These calculated values have been blurred a little, so none is exact

Calculations on Cl in place of one C atom paired with Sc substituting for Si in 4H-SiC with approximate HSE06 yield a stabilization energy of the pair in Cl_C(+1) + Sc_Si(-1) → Cl_C–Sc_Si(0) of 1.64 eV.
With approximate HSE06, we obtain for Sr on the Hf sublattice in the first coordination shell of substitutional Ca on the Hf site in monoclinic HfO2 (remark: the host may rearrange around Ca_Hf–Sr_Hf(0); the host may rearrange around Ca_Hf(0); the host may rearrange around Sr_Hf(0)) an energy lowering upon pairing, Ca_Hf(0) + Sr_Hf(0) → Ca_Hf–Sr_Hf(0) of 0.68 eV.